ML estimates for possibly hypothetical materials:

With ML-r²SCAN, we obtain for Bi6GaZrSbO15 (space group P42nm) a static εr of 46.9.

Calculations on Si0.78125Ge0.21875/Si0.875Sn0.125 on Si0.8125Ge0.1875(110) with ML-HSE06+SOC (remark: this method failed a lab check) yield a band offset VBM(first layer) − VBM(second layer) of -0.29 eV.

With ML-r2SCAN+rVV10, we obtain for Bi3MgGa (space group Pbcm) an ωp of 4.34 eV.

Calculations on the (100) surface of Y2CdO4 (space group Cmce) (from the bulk band edges) with ML-r²SCAN yield an ionization energy of 5.77 eV.

Calculations on CaSrMg4N4 (space group P-3m1) with ML-DD-RSH-CAM with spin-orbit coupling yield an estimated E_gap of 3.49 eV.

Calculations on NbLu2I6 (space group Fm-3m) with ML-r2SCAN+rVV10 yield a me* of 1.52 m₀.

With ML-r²SCAN, we obtain for Al2AgCa5 (space group I4/mcm) an ωp of 2.50 eV.

Calculations on the (101) surface of TlTiO(PO4) (space group Pnna) with ML-r2SCAN+rVV10 yield a surface formation energy of 0.73 J m-2.

With an ML model of the study of adsorption in HSE06+D4 (starting from r2SCAN+rVV10's structures), we obtain for the Ni2CoCa2P3 (001) surface (space group Immm) an O adsorption energy (HSE06+D4) of -0.91 eV.

Calculations on strontium incorporated on the silver sublattice in InCd2AgSe4 (space group I-42m) with ML-r2SCAN+rVV10 with HSE06 band edges (remark: further charges may be stable) yield a (1+/0) CTL above the VBM of 1.18 eV.

Calculations on InRh4S8 (space group F-43m) with ML-r²SCAN yield an estimated E_gap of 0.00 eV.

Calculations on Rh7Y4Si6 (space group Im-3m) with ML-r²SCAN yield a ΔEf of -1.07 eV/atom.

Calculations on a RuSb/diamond(100) stack with ML-r²SCAN yield an interface energy per unit area of 4.22 J m-2.

Calculations on P4/mmm BaNb7O9(001) deposited on Fm-3m HfAs(100) with ML-r2SCAN+rVV10 (remark: this method failed a lab check) yield a work of separation of 1.22 J m-2.

Calculations on the P4/nmm CaHCl(001)/P63/mmc MoSe2(0001) interface with ML-r2SCAN+rVV10 with HSE06 band edges yield a band offset VBM(film) − VBM(substrate) of -2.04 eV.

Calculations on SrCa(OH)2Cl2 (space group P3m1) with ML-r²SCAN yield a me* of 0.44 m₀.